Machine-learning estimates, not calculations

orthorhombic zinc orthostannate (101) [spinel (111)] with a trigonal titanium diselenide (0001) overlayer by ML-predicted r2SCAN+rVV10 (remark: this method failed a lab check: work of separation) -> work of separation 0.6 J/m²
strontium (001)/tungsten carbide-type molybdenum monocarbide (10−10) stack by ML-predicted r2SCAN+rVV10 (remark: this method has passed no lab check, and failed one on pairs that react) -> work of separation 2.2 J/m²
Fm-3m Ir(100) on I4/m Nb4N5(100) by ML-predicted r2SCAN+rVV10 -> work of separation 3.8 J/m²
orthorhombic lanthanum indate (001) with a cubic gold (110) overlayer by ML-predicted r2SCAN+rVV10 (remark: this method failed a lab check: work of separation) -> work of separation 1.3 J/m²